## AlAs1−xSbx (x = 0.4375)/Hg0.1875Zn0.125Cd0.25Mg0.4375S0.75Se0.25 interface on a (001) GaSb substrate
ML-HSE06 + SOC results
remark: this method failed a lab check
valence band offset E_v(AlAs0.5625Sb0.4375) − E_v(Hg0.1875Zn0.125Cd0.25Mg0.4375S0.75Se0.25): 1.28 eV

## GaAs0.0625Sb0.9375/Al0.1875Ga0.8125Sb on Hg0.375Mg0.625S(110)
ML-HSE06 + SOC results
remark: this method failed a lab check
valence band offset E_v(GaAs0.0625Sb0.9375) − E_v(Al0.1875Ga0.8125Sb): 0.05 eV

## InxAl1−xP (x = 0.0625)/Si1−xGex (x = 0.96875) interface on a (110) In0.25Ga0.75P substrate
ML-HSE06 + SOC results
remark: this method failed a lab check
valence band offset E_v(In0.0625Al0.9375P) − E_v(Si0.03125Ge0.96875): -1.76 eV

## InAs/In0.3125Ga0.6875Sb on InP(001)
ML-HSE06 + SOC results
remark: this method failed a lab check
valence band offset E_v(InAs) − E_v(In0.3125Ga0.6875Sb): -0.83 eV

## In0.25Al0.25Ga0.5As0.75P0.25/Al0.375Ga0.625As0.8125P0.1875 interface on a (001) GaAs substrate
ML-HSE06 + SOC results
remark: this method failed a lab check
valence band offset E_v(In0.25Al0.25Ga0.5As0.75P0.25) − E_v(Al0.375Ga0.625As0.8125P0.1875): 0.09 eV

## In0.4375Ga0.5625As0.1875P0.8125/AlxGa1−xAs (x = 0.625) interface on a (110) Ge substrate
ML-HSE06 + SOC results
remark: this method failed a lab check
valence band offset E_v(In0.4375Ga0.5625As0.1875P0.8125) − E_v(Al0.625Ga0.375As): 0.01 eV

## Si1−xGex (x = 0.96875)/Ge interface on a (110) Si0.5Ge0.5 substrate
ML-HSE06 + SOC results
remark: this method failed a lab check
valence band offset E_v(Si0.03125Ge0.96875) − E_v(Ge): -0.04 eV

## ZnO/InxGa1−xN (x = 0.1875) interface on a (0001) In0.0625Ga0.9375N substrate
ML-HSE06 + SOC results
remark: this method failed a lab check
valence band offset E_v(ZnO) − E_v(In0.1875Ga0.8125N): -0.11 eV

## InxGa1−xAs (x = 0.75)/InxGa1−xP (x = 0.75) interface on a (001) AlAs0.75Sb0.25 substrate
ML-HSE06 + SOC results
remark: this method failed a lab check
valence band offset E_v(In0.75Ga0.25As) − E_v(In0.75Ga0.25P): 0.57 eV

## Si0.1875Ge0.8125/Si0.25Ge0.75 on Si0.71875Ge0.1875Sn0.09375(001)
ML-HSE06 + SOC results
remark: this method failed a lab check
valence band offset E_v(Si0.1875Ge0.8125) − E_v(Si0.25Ge0.75): 0.07 eV

## GaAs1−xSbx (x = 0.5)/GaAs1−xSbx (x = 0.4375) interface on a (001) GaSb substrate
ML-HSE06 + SOC results
remark: this method failed a lab check
valence band offset E_v(GaAs0.5Sb0.5) − E_v(GaAs0.5625Sb0.4375): 0.00 eV

## AlxGa1−xAs (x = 0.125)/In0.0625Al0.75Ga0.1875As0.8125P0.1875 interface on a (110) Zn0.4375Mg0.5625S substrate
ML-HSE06 + SOC results
remark: this method failed a lab check
valence band offset E_v(Al0.125Ga0.875As) − E_v(In0.0625Al0.75Ga0.1875As0.8125P0.1875): 0.44 eV

## AlP0.5Sb0.5/InAs0.5P0.5 on MgSe0.3125Te0.6875(110)
ML-HSE06 + SOC results
remark: this method failed a lab check
valence band offset E_v(AlP0.5Sb0.5) − E_v(InAs0.5P0.5): 0.13 eV

## Ge1−xSnx (x = 0.125)/In0.125Al0.875As0.25P0.75 interface on a (001) GaAs substrate
ML-HSE06 + SOC results
remark: this method failed a lab check
valence band offset E_v(Ge0.875Sn0.125) − E_v(In0.125Al0.875As0.25P0.75): 1.62 eV

## In0.75Al0.25P0.9375Sb0.0625/InP on InAs(001)
ML-HSE06 + SOC results
remark: this method failed a lab check
valence band offset E_v(In0.75Al0.25P0.9375Sb0.0625) − E_v(InP): 0.10 eV

## AlAs1−xPx (x = 0.8125)/AlxGa1−xP (x = 0.625) interface on a (001) GaAs substrate
ML-HSE06 + SOC results
remark: this method failed a lab check
valence band offset E_v(AlAs0.1875P0.8125) − E_v(Al0.625Ga0.375P): -0.15 eV